None of the values below was calculated or measured; each is a machine-learned estimate of what the named method would yield. Some random noise has been added.

For a system consisting of a single W interstitial immediately neighbouring a single S atom replacing O in TiO2 (P42/mnm), the surrogate HSE06 neutral-state binding energy is 0.9 eV.
In surrogate HSE06, the defect-pair binding energy associated with 3C-SiC with one Li atom in an interstitial position sitting right next to the Ti-on-Si substitution (remark: all defects neutral) is 0.9 eV.
In this work, the association energy (energy released on pairing, with all species neutral) for an interstitial Hf atom directly beside one B atom in place of a host In atom in InGaAs2 (P-4m2) at the surrogate HSE06 level is about 0.48 eV.
Within surrogate HSE06, the binding energy for a pair of adjacent defects in fluorite CeO2 comprising Si at a site normally held by O and the O monovacancy (remark: all defects neutral) comes to about 1.28 eV.
The predicted defect-defect binding energy for one Te atom in place of a host N atom and the H interstitial in adjacent positions in the β-Si3N4 lattice (remark: all defects neutral), using surrogate HSE06, is about -0.21 eV.
Note on crystalline InGaZnO4, with Ga and Zn ordered in rows with the In vacancy sitting right next to Cd on the In sublattice: association energy (energy released on pairing, with all species neutral) with surrogate HSE06 is -0.5 eV.
Our surrogate HSE06 estimate of the complex binding energy (sum of the two neutral formation energies minus that of the neutral pair) for the nearest-neighbour pair of Pt at an interstitial site and the Zr_Ti substitutional defect in TiO2 (I41/amd) is about 0.6 eV.
